Estimates, from a fitted model

ML-estimated elastic constant C12 [GPa]:
Zn0.99Mg0.01CS3 = 26.0
CoGaTm = 50.1
Ho3Sb7 = 48.6
LiB2Cl7 = 4.92
Sn0.34Ge0.66 (space group P63/mmc) = 36.9
ZnPt9Sc3Si5 = 147
WMoV = 180
Ga4V2La = 80
Ga6.31Co6.69 = 154
Si0.9Pb0.1 = 50
PtBaClF5 = 30.4
Ag0.97Au0.03 = 92
MgP2 = 38.1
NbGeMo = 147
Ag0.96Pd0.04 = 91
CeAg8O6 = 70
Pt0.3Mo0.7 = 207
Cu2GaMn = 102
Ta3Si = 144
Ta0.9As0.1Se2 = 38.7
P2SiTa5 = 153
CdClF = 40.5
NbC0.9306N0.0094 = 126
Zn4Si3 = 46.7